formula	symmetry	theory	hole eff. mass [m_e]
Sr3PBr3	I4132	ML-r2SCAN+rVV10	8